Formula & Symmetry & Method & CBM effective mass [m₀] \\
\hline
S9H14Br2O2 & P-1 & ML-r2SCAN+rVV10 & 4.0 \\